Rough figures, taken from calculations and perturbed at random

Formula & Symmetry & System & Functional & Remark & Result \\
\hline
YOF & - & interstitial K atom, q = +1, rhombohedral & approximate r2SCAN & - & migration barrier (within the (0 0 1) plane) 2.63 eV \\
BeO & P63mc & Ni on Be moving with a neighbouring V_Be carrying total charge -2, wurtzite, unpaired electrons: 2 & approximate r2SCAN & - & migration energy (within the (0 0 1) plane) 2.44 eV \\
GeO2 & P3121 & Mo migration by the interstitial mechanism, α-quartz, charge +2, unpaired electrons: 2 & approximate HSE06 & - & migration enthalpy (along [0 0 1]) 1.66 eV \\
TiO2 & - & interstitial H atom with charge +1, rutile & approximate r2SCAN & The test that the top is a first-order saddle didn't settle & migration barrier (along [0 0 1]) 0.91 eV \\
SiC & - & O_C bound to a nearest-neighbour C vacancy [+2], 3C & approximate r2SCAN & - & migration barrier (in all three dimensions) 5.15 eV \\
AlAs & F-43m & gallium hopping via vacancies, zinc-blende, on Al's site, paired with a vacancy of Al, charge -3 & approximate HSE06 & - & activation energy for migration (in all three dimensions) 1.22 eV \\
BN & - & Br_i with charge +1, zinc-blende & approximate r2SCAN & - & migration barrier (in all three dimensions) 5.55 eV \\
In2O3 & Ia-3 & Ge migration by the interstitial mechanism, bixbyite, charge +4 & approximate HSE06 & r2SCAN's barrier changed by -0.67 eV from the smaller supercell to the larger, so it may not be converged in the cell's size & migration barrier (in all three dimensions) 1.55 eV \\
HfSiO4 & I41/amd & interstitially diffusing W with charge +2, zircon-type, unpaired electrons: 2 & approximate r2SCAN & - & long-range migration barrier (along [0 0 1]) 0.8 eV \\
bulk 2H-WSe2 & - & Cu atom at an interstitial site in charge state +1 & approximate HSE06 & - & migration barrier (within the (0 0 1) plane) 0.26 eV \\
monoclinic HfO2 & - & mobile interstitial Ag carrying total charge +2, unpaired electrons: 1 & approximate r2SCAN & - & diffusion barrier (within the (1 0 0) plane) 3.43 eV \\
GaP & - & interstitial Ge with charge 0, zinc-blende & approximate r2SCAN & - & diffusion barrier (in all three dimensions) 1.02 eV \\
CaF2 & Fm-3m & P(i) in charge state -1, fluorite-type & approximate r2SCAN & - & migration energy (within the (1 1 1) plane) 0.05 eV \\
TiN & Fm-3m & Zr migration by the vacancy mechanism, rock-salt, on Ti's site, paired with a vacancy of Ti & approximate r2SCAN & - & activation energy for migration (in all three dimensions) 4.45 eV \\
bulk 2H-MoS2 & - & Li on interstitial sites in charge state +1 & approximate HSE06 & - & long-range migration barrier (within the (0 0 1) plane) 0.07 eV \\
zinc-blende BAs & - & diffusing C interstitials [-2] & approximate r2SCAN & - & diffusion barrier (at least along [0 0 1]) 1.34 eV \\